Neural-network predictions for materials that may not exist.

[ML-r2SCAN+rVV10] amorphous B-Si-O-N (cation ratio B:Si = 73:27, N/(N+O) = 0.06) (remark: a learned potential made the glass): avg. CN of cations = 3.41
[ML-HSE06 + spin-orbit coupling] Ga0.125Al0.875Sb/MgSe0.5625S0.4375 interface, strained to GaSb (110): estimated band gap of Al0.875Ga0.125Sb = 1.41 eV
[ML-r2SCAN+U and HSE06] tetragonal Nb4NiCuO12 (space group I-4): maximum longitudinal piezoelectric stress coefficient = 0.82 C/m²
[ML-DFT (r2SCAN)] triclinic OsNi4GaZn3Al3 (space group P1): T_MF = 58 K
[ML-r2SCAN+rVV10] monoclinic Sn2ZnO3 (space group P21), at 300 K: constant-volume volumetric heat capacity ρc_v = 2.10 MJ/(m³ K)
[ML-DFT (r2SCAN)] rhombohedral NaSn2As3Se12 (space group R-3c): m*_DOS (electrons) = 0.32 m_0
[ML-DFT (r2SCAN)] orthorhombic AlCr (space group Pnma) (remark: probably metallic, and in good metals electrons carry most of the heat): minimum lattice thermal conductivity = 1.37 W m-1 K-1
[ML-r2SCAN+U shifted to the HSE06 gap] tetragonal WScSr2O6 (space group I4/mmm): birefringence at a wavelength of 589 nm = 0.096